# Output of a DFT surrogate for known or invented materials

We ran ML-r2SCAN on Ge4SeS3 (I-42m) and found that its total (electronic + ionic) dielectric constant is 20.8.
We ran ML-r2SCAN+rVV10 on the CuAu(101)–TiAl-terminated Ti3AlN(001) interface (remark: this method failed a lab check) and found that its interfacial work of separation is 3.17 J m⁻².
We ran ML-r2SCAN+rVV10 on As2P4Se15 (Cc) and found that its hole effective mass mp* is 3.08 mₑ.
We ran ML-r2SCAN on the (112) face of RbGdFeO3 (P-1) (from the bulk band edges) and found that its VBM depth below vacuum is 3.24 eV.
When Sr on Al's site in GaAlF6 (R-3) is calculated with ML-DD-RSH-CAM (remark: further charges may be stable), the (+/0) donor level above the valence band is 3.02 eV.
When TiCoO4 (C2/m) is calculated with ML-PBEsol+U, the total (electronic + ionic) dielectric constant is 26.1.
When the (01-12) surface of CuCrF6 (R-3) (from the bulk band edges) is calculated with ML-r2SCAN+U, the VBM depth below vacuum is 8.93 eV.
When the (20-1) face of CeNiCu (C2/m) is calculated with ML-r2SCAN, the NH3 adsorption energy (r2SCAN) is -0.75 eV.
When TlBS3 (P21/c) (at a temperature of 300 K) is calculated with ML-r2SCAN, the isotope-pure lattice thermal conductivity (LTC) is 0.54 W/(m·K).
When Sc12C5S (C2/m) is calculated with ML-r2SCAN, the ωp is 1.84 eV.
When the (103) face of Li2HgI4 (I-4) (from the bulk band edges) is calculated with ML-HSE06, the VBM depth below vacuum is 7.03 eV.
When YFeO3(100) [Pnma] on a SrTe(100) [Fm-3m] substrate is calculated with ML-r2SCAN+rVV10 with HSE06 band edges, the VBO (YFeO3 relative to SrTe) is -2.16 eV.
We ran ML-r2SCAN+rVV10 with HSE06 band edges on the Ni2Si(001) [Pnma]/CdP2(100) [Pna21] contact (remark: this method failed a lab check) and found that its electron barrier height is 1.10 eV.
We ran ML-r2SCAN with HSE06 band edges on a magnesium atom occupying a silver lattice site (MgAg) in Ag3NbS4 (P-43m) (in the growth regime where the defect forms most readily) (remark: further charges may be stable) and found that its ΔHf (EF = E_VBM + Eg/2) is 1.87 eV.
When SrNi4Si (P6/mmm) is calculated with ML-r2SCAN, the ΔHf is -0.29 eV atom⁻¹.
We ran ML-HSE06 + SOC on a Ga0.0625In0.9375As/Hg0.625Cd0.1875Mg0.1875S0.875Se0.125 heterostructure, coherently strained to (001)-oriented InP (remark: this method failed a lab check) and found that its CBO (Hg0.625Cd0.1875Mg0.1875S0.875Se0.125 relative to In0.9375Ga0.0625As) is -0.16 eV.
When the (211) face of Ni2Pd (I4/mmm) is calculated with ML-r2SCAN, the work function is 4.59 eV.
We ran ML-r2SCAN on a neutral nickel vacancy defect (VNi) in Ni2Pt4GaP5 (Pmc21) (under nickel-rich conditions) and found that its formation energy is 1.39 eV.
We ran ML-r2SCAN+rVV10 on NbP(001) [I41md]/CaP(10-10) [P-62m] (remark: this method failed a lab check) and found that its interfacial work of separation is 2.65 J m⁻².
We ran ML-r2SCAN+rVV10 on the Sn(100)–β-silicon nitride-structured Si3N4(10−10) interface (remark: this method failed a lab check) and found that its interfacial work of separation is 1.37 J m⁻².
We ran ML-r2SCAN on ScRh3Al2 (P4/mmm) and found that its predicted E_gap is 0.00 eV.
When the (010) face of Sr6RhPd (Amm2) is calculated with ML-r2SCAN, the work function is 2.53 eV.
When Sn(100) on MgSiN2(100) (β-NaFeO2 structure) is calculated with ML-r2SCAN+rVV10 with HSE06 band edges, the electron barrier height is 3.16 eV.
When amorphous Mg60As13Se27 is calculated with ML-r2SCAN+rVV10 (remark: a learned potential made the glass), the formation energy is -0.84 eV atom⁻¹.